Machine-learning estimates, not calculations

* cubic LuS(100) covered by cubic Cu3Au(100): ML-estimated r²SCAN+rVV10 work of separation per unit area 2.2 J/m2
* monoclinic Ta6S(001) covered by bcc Ra(110): ML-estimated r²SCAN+rVV10 work of separation per unit area 1.7 J/m2
* hexagonal V2AlC(0001) covered by orthorhombic Pd3Te2(010): ML-estimated r²SCAN+rVV10 work of separation per unit area 3.5 J/m2
* Ta2O5(110) (B-type pentoxide structure)–CuPd(110) interface: ML-estimated r²SCAN+rVV10 (remark: this method failed a lab check: a work of adhesion's change between two substrates) interface separation energy 1.2 J/m2
* R-3m MoB2(01-12) on Cmcm CaAg(010): ML-estimated r²SCAN+rVV10 work of separation per unit area 2.2 J/m2
* Fm-3m Co2MnAl(100) on P42/mnm MgF2(110): ML-estimated r²SCAN+rVV10 (remark: this method failed a lab check: work of separation) work of separation per unit area 0.9 J/m2
* orthorhombic KO(010) covered by monoclinic Y2SiO5(10-1): ML-estimated r²SCAN+rVV10 work of separation per unit area 1 J/m2
* monoclinic NbTe2(10-1) covered by hexagonal Hf(10-11): ML-estimated r²SCAN+rVV10 work of separation per unit area 2.2 J/m2
* orthorhombic BaBr2(100) covered by TaN(10-10) [P-62m]: ML-estimated r²SCAN+rVV10 (remark: this method failed a lab check: work of separation) work of separation per unit area 1 J/m2
* CdSb-type ZnAs(001) covered by kagome CoSn(0001): ML-estimated r²SCAN+rVV10 (remark: this method failed a lab check: work of separation) work of separation per unit area 2.3 J/m2
* cubic CsAu(100) covered by rhombohedral HgIn(10-14): ML-estimated r²SCAN+rVV10 (remark: this method failed a lab check: work of separation) work of separation per unit area 1.1 J/m2
* Fm-3m CaF2(111) on Fm-3m PbTe(100): ML-estimated r²SCAN+rVV10 work of separation per unit area 0.3 J/m2
* trigonal SiO2(10-10) covered by tetragonal CaO2(001): ML-estimated r²SCAN+rVV10 work of separation per unit area 1.5 J/m2
* tetragonal PdS(001) covered by cubic RbF(100): ML-estimated r²SCAN+rVV10 work of separation per unit area 0.5 J/m2
* Cmcm TaB(010) on Fm-3m BaTe(100): ML-estimated r²SCAN+rVV10 (remark: this method failed a lab check: work of separation) work of separation per unit area 1.5 J/m2
* tetragonal Ti5Si4(101) covered by fcc Cu(111): ML-estimated r²SCAN+rVV10 work of separation per unit area 3.2 J/m2
* P63/mmc Ti3Al(10-10) on Cmc21 MoP2(111): ML-estimated r²SCAN+rVV10 work of separation per unit area 3.8 J/m2
* monoclinic Bi2O3(010) covered by hexagonal WC(10-10): ML-estimated r²SCAN+rVV10 (remark: this method failed a lab check: work of separation) work of separation per unit area 0.9 J/m2
* loellingite FeAs2(010) covered by L21 Co2FeAl(110): ML-estimated r²SCAN+rVV10 (remark: this method failed a lab check: work of separation) work of separation per unit area 2.4 J/m2
* orthorhombic Na2PtO2(001) covered by orthorhombic CsPbBr3(010): ML-estimated r²SCAN+rVV10 work of separation per unit area 0.5 J/m2
* cubic BaSnO3(110) covered by tetragonal CdSnP2(101): ML-estimated r²SCAN+rVV10 work of separation per unit area 1.2 J/m2
* PuBr3-type DyCl3(001) covered by rhombohedral Ni3Se2(10-11): ML-estimated r²SCAN+rVV10 (remark: this method failed a lab check: work of separation) work of separation per unit area 0.4 J/m2
* orthorhombic ScAlN2(110) [wurtzite (10-10)] covered by hexagonal MoC(10-10): ML-estimated r²SCAN+rVV10 (remark: this method failed a lab check: work of separation) work of separation per unit area 2 J/m2
* γ-Li3PO4(101) covered by orthorhombic PtGeSe(010): ML-estimated r²SCAN+rVV10 work of separation per unit area 0.3 J/m2
* I4/mcm Ta2B(101) on Fm-3m BaF2(111): ML-estimated r²SCAN+rVV10 (remark: this method failed a lab check: work of separation) work of separation per unit area 1.2 J/m2
* rhombohedral RbLuSe2(0001) covered by 1T'-MoTe2(001): ML-estimated r²SCAN+rVV10 (remark: this method failed a lab check: work of separation) work of separation per unit area 0.3 J/m2
* CsCl-type SmRh(100) covered by body-centered tetragonal In(001): ML-estimated r²SCAN+rVV10 work of separation per unit area 2.9 J/m2
* orthorhombic LaScO3(100) covered by tetragonal Nb3Si2(110): ML-estimated r²SCAN+rVV10 (remark: this method failed a lab check: work of separation) work of separation per unit area 2.1 J/m2
* bcc Na(100) covered by rock-salt HoS(100): ML-estimated r²SCAN+rVV10 work of separation per unit area 0.5 J/m2
* tetragonal Mo5Si3(110) covered by TaN(10-10) [P-6m2]: ML-estimated r²SCAN+rVV10 work of separation per unit area 2.6 J/m2
* tetragonal BaTe2(112) covered by cubic YZn(110): ML-estimated r²SCAN+rVV10 (remark: this method failed a lab check: work of separation) work of separation per unit area 1.6 J/m2
* P-6m2 TaN(10-11) on P63/mmc ScTe(10-10): ML-estimated r²SCAN+rVV10 work of separation per unit area 1.8 J/m2